Estimates, from a fitted model

For each compound: ML-estimated formation enthalpy [eV/atom]; ML-estimated Hill shear modulus [GPa]; ML-estimated room-temperature thermal conductivity [W/(m K)]; ML-estimated hardness [GPa]
Sr5Pd3: -0.48 13.4 13 1.53
CoH2SeO5: -1.05 23.9 2.3 2.64
K2CuI4: -1.10 4.93 0.64 0.58
SrCa(CS3)2: -1.02 15.3 1.2 1.70
CuH6MoO7: -1.23 18.9 2.0 2.40
FeBi4Te7 [P-3m1]: -0.17 18.6 1.2 1.00
Cd2Ge: 0.01 25.9 12 2.08
Nd2Bi: -0.86 28.3 5.7 2.01
iridium(III) selenide: -0.37 64 6.8 5.9
MnO4 [C2/c]: -0.87 9.2 3.9 1.87
LuAl3Ni: -0.59 65 26 7.6
FeYb2O4 [Fd-3m]: -3.04 52 4.4 7.3
RbNi: 0.17 5.2 13 0.86
Rb6GdTe3Cl21: -1.59 6.9 0.48 0.82
CoSb6: -0.05 34.1 2.5 2.67
Ba0.1EuO2.968Zn0.9: -2.61 61 3.9 8.2